# Neural-network predictions for known or invented materials (not calculations)

ML-DFT-r2SCAN predicts that Ca$_4$Pd in Ccce has a ratio of absorption cross-section to particle volume for a small sphere suspended in water at wavelengths of 400 to 700 nm of 65.0 μm²/μm³.
ML-DFT-r2SCAN gives InZnAl$_2$Ba in Imm2 a ratio of absorption cross-section to particle volume for a small sphere suspended in water at wavelengths of 400 to 700 nm of 12.3 μm²/μm³.
ML-DFT-r2SCAN gives Cu$_2$PtY in Cmcm a ratio of absorption cross-section to particle volume for a small sphere suspended in water at wavelengths of 400 to 700 nm of 16.8 μm²/μm³.
ML-DFT-r2SCAN predicts that GaAl$_2$Pt$_2$ in P-3m1 has a ratio of absorption cross-section to particle volume for a small sphere suspended in water at wavelengths of 400 to 700 nm of 14.8 μm²/μm³.
ML-DFT-r2SCAN predicts that Pt$_9$Ni$_9$Fe$_4$V$_2$ in P-1 has a ratio of absorption cross-section to particle volume for a small sphere suspended in water at wavelengths of 400 to 700 nm of 9.9 μm²/μm³.
ML-DFT-r2SCAN gives Zn$_4$AuZr$_5$ in P4/mmm a ratio of absorption cross-section to particle volume for a small sphere suspended in water at wavelengths of 400 to 700 nm of 14.6 μm²/μm³.
ML-DFT-r2SCAN gives ZnLu$_3$B$_6$Br$_2$ in I-4m2 a ratio of absorption cross-section to particle volume for a small sphere suspended in water at wavelengths of 400 to 700 nm of 16.0 μm²/μm³.
ML-DFT-r2SCAN gives Sn$_3$La$_2$Sr$_5$C$_2$ in Cmmm a ratio of absorption cross-section to particle volume for a small sphere suspended in water at wavelengths of 400 to 700 nm of 15.9 μm²/μm³.
ML-DFT-r2SCAN predicts that Sc6Nd2AsSe3 in C2/m has a ratio of absorption cross-section to particle volume for a small sphere suspended in water at wavelengths of 400 to 700 nm of 22.7 μm²/μm³.
ML-DFT-r2SCAN gives Ba9Mn16In3Ni12As18N3 in P-62m a ratio of absorption cross-section to particle volume for a small sphere suspended in water at wavelengths of 400 to 700 nm of 16.1 μm²/μm³.
ML-DFT-r2SCAN gives Li6TaMnZnNi7 in P422 a ratio of absorption cross-section to particle volume for a small sphere suspended in water at wavelengths of 400 to 700 nm of 17.7 μm²/μm³.
ML-DFT-r2SCAN gives TaCo3Hf2 in P-3m1 a ratio of absorption cross-section to particle volume for a small sphere suspended in water at wavelengths of 400 to 700 nm of 9.1 μm²/μm³.
ML-DFT-r2SCAN predicts that Al$_3$AgLu$_2$ in Fmmm has a ratio of absorption cross-section to particle volume for a small sphere suspended in water at wavelengths of 400 to 700 nm of 17.9 μm²/μm³.
ML-DFT-r2SCAN gives Pt$_8$CaScB$_2$ in P6/mmm a ratio of absorption cross-section to particle volume for a small sphere suspended in water at wavelengths of 400 to 700 nm of 15.0 μm²/μm³.
ML-DFT-r2SCAN predicts that AlIr$_3$Mn$_2$ in R3m has a ratio of absorption cross-section to particle volume for a small sphere suspended in water at wavelengths of 400 to 700 nm of 11.4 μm²/μm³.
ML-DFT-r2SCAN gives Sn$_4$AuNi$_3$Ba$_2$ in P-4m2 a ratio of absorption cross-section to particle volume for a small sphere suspended in water at wavelengths of 400 to 700 nm of 25.2 μm²/μm³.
ML-DFT-r2SCAN gives AgSb$_2$As in Pmm2 a ratio of absorption cross-section to particle volume for a small sphere suspended in water at wavelengths of 400 to 700 nm of 10.7 μm²/μm³.
ML-DFT-r2SCAN predicts that AuYSb in P6$_3$/mmc has a ratio of absorption cross-section to particle volume for a small sphere suspended in water at wavelengths of 400 to 700 nm of 11.7 μm²/μm³.
ML-DFT-r2SCAN gives Pt$_2$Pd$_2$Ba in C2/m a ratio of absorption cross-section to particle volume for a small sphere suspended in water at wavelengths of 400 to 700 nm of 16.8 μm²/μm³.
ML-DFT-r2SCAN gives RhMn$_4$Ti$_3$GdC$_5$ in Cmmm a ratio of absorption cross-section to particle volume for a small sphere suspended in water at wavelengths of 400 to 700 nm of 13.2 μm²/μm³.
ML-DFT-r2SCAN predicts that BaSn$_2$Au in Pmm2 has a ratio of absorption cross-section to particle volume for a small sphere suspended in water at wavelengths of 400 to 700 nm of 15.4 μm²/μm³.
ML-DFT-r2SCAN gives Zn$_{11}$Pd$_{18}$B$_8$ in P4/mbm a ratio of absorption cross-section to particle volume for a small sphere suspended in water at wavelengths of 400 to 700 nm of 20.3 μm²/μm³.
ML-DFT-r2SCAN predicts that GaPt$_2$Mg in Fm-3m has a ratio of absorption cross-section to particle volume for a small sphere suspended in water at wavelengths of 400 to 700 nm of 26.9 μm²/μm³.
ML-DFT-r2SCAN gives Y3Zr3ScSn2C8 in P-3m1 a ratio of absorption cross-section to particle volume for a small sphere suspended in water at wavelengths of 400 to 700 nm of 16.0 μm²/μm³.